ML-r²SCAN gives a (010)-oriented AlGaCuNb surface in Pmmm, #47 a vacuum work function of 4.3 eV. an ML model of an optimally tuned hybrid with spin-orbit coupling gives La4Se2O7S3 in I41/amd, #141 a predicted E_gap of 3.6 eV. ML-HSE06 gives V_O[0] in Ga2Sr2O5 in Cmce, #64 (at the O-rich extreme) a defect formation enthalpy ΔHf of 4.1 eV. ML-r²SCAN predicts that a neutral B vacancy in HfBeB2 in Pnma (B-rich) has a defect formation enthalpy ΔHf of 2.3 eV.